orthorhombic CdAu2(SO4)4 (space group Fdd2) | ML-DFT (r2SCAN) | universal anisotropy index: 1.5
tetragonal PdNi4Al3 intermetallic (space group P4/mmm) | ML-DFT (r2SCAN) | universal anisotropy index: 3